Machine-learning estimates, not calculations

1. ScB2(0001)/Ir(110) stack: surrogate r2SCAN+rVV10 work of separation 5.8 J/m²
2. NdGa2(0001)/CrO2(100) stack: surrogate r2SCAN+rVV10 work of separation 3.6 J/m²
3. Cmcm CsCuO(110) on F-43m CdTe(110): surrogate r2SCAN+rVV10 work of separation 0.2 J/m²
4. LaMg(100)/TaO2(110) stack: surrogate r2SCAN+rVV10 work of separation 2.3 J/m²
5. Zr2Se(010)/GeS(100) stack: surrogate r2SCAN+rVV10 (remark: this method failed a lab check: work of separation) work of separation 2.1 J/m²
6. MgAg(111)/Re(10-10) stack: surrogate r2SCAN+rVV10 work of separation 2.9 J/m²
7. NdZn(110)/ZrNi3(0001) stack: surrogate r2SCAN+rVV10 work of separation 3 J/m²
8. V2AlC(0001)/BaAgP(0001) stack: surrogate r2SCAN+rVV10 (remark: this method failed a lab check: work of separation) work of separation 0.8 J/m²